Rough figures, taken from calculations and perturbed at random

formula & symmetry & case & theory & remark & result \\
\hline
wurtzite GaN & P63mc & Li atom occupying a Ga site beside an As atom occupying a N site & approximate HSE06 & As_N–Li_Ga can rearrange into a lower defect & transition level below conduction band (0/-1) 1.68 eV \\
monoclinic HfO2 & P21/c & Sn substituting for Hf adjacent to the W_Hf substitutional defect & approximate HSE06 & - & -2/-3 transition level relative to the CBM (downward) 0.76 eV \\
monoclinic ZrO2 & P21/c & complex of La in place of one Zr atom and a Mg_Zr substitution & approximate HSE06 & the host may rearrange around La_Zr–Mg_Zr(+1); a lower state of La_Zr–Mg_Zr(+1) may be missing; the host may rearrange around La_Zr–Mg_Zr(0) & energy of the +1/0 transition below the conduction band bottom 4.87 eV \\
alpha-Al2O3 & - & Hf on the Al site & approximate HSE06 & some electrons of Hf_Al(-2) may be the host's own & transition level below conduction band (-1/-2) 0 eV \\
alpha-quartz SiO2 & - & nearest-neighbor pair of a Hf_Si substitution and Al replacing a Si atom & approximate HSE06 & - & transition level below conduction band (0/-1) 5.97 eV \\